Estimated by a model fitted to DFT

## rutile-type RuO$_{2}$(101) on face-centered cubic Pt(111)
ML-predicted r²SCAN+rVV10 results
work of separation W$_{sep}$: 2.03 J/m²

## CuAu-I-type MnPt(110) on cubic BaO(100)
ML-predicted r²SCAN+rVV10 results
remark: this method failed a lab check: work of separation
work of separation W$_{sep}$: 1.2 J/m²

## P-3m1 Ag2F(01-11) on P63/mmc Be(0001)
ML-predicted r²SCAN+rVV10 results
work of separation W$_{sep}$: 1.92 J/m²

## Pb(111) on SnO2-ended BaSnO3(001) (cubic perovskite structure)
ML-predicted r²SCAN+rVV10 results
remark: this method failed a lab check: a work of adhesion's change between two substrates
work of separation W$_{sep}$: 0.95 J/m²

## orthorhombic Hf$_{3}$AlN(010) on tetragonal TaAs(001)
ML-predicted r²SCAN+rVV10 results
work of separation W$_{sep}$: 4.72 J/m²

## I41md NbP(001) on Cmc21 Ge2ON2(110)
ML-predicted r²SCAN+rVV10 results
remark: this method failed a lab check: work of separation
work of separation W$_{sep}$: 3.09 J/m²

## trirutile ZnSb$_{2}$O$_{6}$(100) on cubic BeS(100)
ML-predicted r²SCAN+rVV10 results
work of separation W$_{sep}$: 2.16 J/m²

## Cc Cu2GeSe3(010) on R3m BaTiO3(11-20)
ML-predicted r²SCAN+rVV10 results
work of separation W$_{sep}$: 1.08 J/m²

## monoclinic Nb$_{2}$Se(001) on rhombohedral Pt$_{3}$Te$_{4}$(0001)
ML-predicted r²SCAN+rVV10 results
work of separation W$_{sep}$: 0.72 J/m²

## CuAu(101) bonded to TiAl-terminated Ti$_{3}$AlC(111)
ML-predicted r²SCAN+rVV10 results
remark: this method has passed no lab check, and failed one on pairs that react
work of separation W$_{sep}$: 3.61 J/m²

## P4/mmm MnIr(101) on Pm-3m MgAg(110)
ML-predicted r²SCAN+rVV10 results
work of separation W$_{sep}$: 2.85 J/m²

## hexagonal BN(0001) on trigonal BaMg$_{2}$P$_{2}$(10$\bar{1}$1)
ML-predicted r²SCAN+rVV10 results
work of separation W$_{sep}$: 0.34 J/m²